Estimates, from a fitted model

For each compound: ML-estimated high-frequency relative permittivity; ML-estimated fundamental gap [eV]; ML-estimated average atomic volume [Å³]
Li0.828TaMn0.05Mg0.072O3: 4.4, 3.55, 10.9
Pr3C6N11: 4.2, 3.75, 13.9
CaAs2O5 [Pmmn]: 3.3, 4.11, 14.0
TaFeCl7: 3.8, 2.47, 25
Se0.4S0.6 [P3221]: 6.1, 2.33, 26
Ag5NiO4: 7.6, 0.81, 13.7
Sm2BaO4: 4.1, 4.72, 16.6
KFe2IBr4: 3.5, 2.93, 31
MnBr [F-43m]: 4.3, 3.38, 25
C0.7Si0.3O2: 2.1, 8.27, 14.1
ordered Mg1.5Cd1.5P2: 10, 1.42, 21
Cs3PtBr7: 3.4, 1.83, 36
K3CdB3SeS6: 3.8, 2.99, 24
Rb3V3Ga2O12: 3.2, 3.03, 16.2
Gd2MnO5: 5.2, 2.38, 12.9
Cs2TeSe4: 6.3, 1.56, 37
Si0.11Ge0.89: 15, 0.82, 22
CsBr0.4Cl0.6: 2.7, 7.40, 37
CuGe2O5: 3.5, 3.31, 11.1
Zn0.1Cd0.9F2: 2.4, 6.73, 12.8
Ge(In3O5)4: 4.0, 3.76, 12.7
Rb3NaNdBr7: 2.8, 5.07, 37
SmDyS3: 7.0, 2.19, 23
Rb1.85Cs0.15PtCl6: 3.1, 2.11, 27
CrMg5O9Zn: 3.5, 2.83, 10.5
SeF4: 2.4, 5.94, 15.7
CsHo2I7: 3.8, 3.65, 44
Cu2HfS4: 9, 1.03, 18.7
Pb0.73Sn0.27Se: 26, 0.07, 28
Mn1.83Mg0.42Nb1.58O6.39: 4.7, 2.58, 11.7
Gd0.14MnSb1.86Te4: 28, 0.25, 30
I2O7: 3.9, 3.11, 14.4